ML-r2SCAN+rVV10 predicts that F-43m CdS(110) on R-3m NaTlO2(10-14) (remark: this method failed a lab check) has an ideal work of separation of 0.6 J m⁻².

ML-r²SCAN predicts that AgZn3O4 (silver zinc oxide) (space group Pccm) (remark: without LO-TO splitting) has a highest-frequency Γ mode without LO–TO splitting of 578 1/cm.

ML-HSE06 predicts that Cu2FeCr3O8 (copper iron chromium oxide) (space group R-3m) has a predicted band-gap energy of 0.4 eV.

ML-r2SCAN+rVV10 and HSE06 gives KHgCoCl5 (potassium mercury cobalt chloride) (space group C2/c) an ε_s of 8.

ML-r2SCAN+U+rVV10 gives CoScO4 (cobalt scandium oxide) (space group P2/m) a CBM effective mass of 3 mₑ.

ML-r²SCAN gives the (La_Sc + Sc_La) defect complex in La4FeSc2S10 (lanthanum iron scandium sulfide) (space group Pbcm) (charge: 0) a formation energy of a close antisite pair of 1.7 eV.

an ML model of a dielectric-dependent hybrid + SOC predicts that the LaAl0.25Sc0.75O3/La0.5Y0.5Al0.25Lu0.75O3 interface, coherently strained to (001)-oriented Y0.5Bi0.5ScO3 (remark: this method failed a lab check) has a ΔE_v (LaAl0.25Sc0.75O3 relative to La0.5Y0.5Al0.25Lu0.75O3) of -0.4 eV.

ML-r2SCAN+rVV10 predicts that UTh6C2Cl16 (space group Cmc21) has a predicted band-gap energy of 0.3 eV.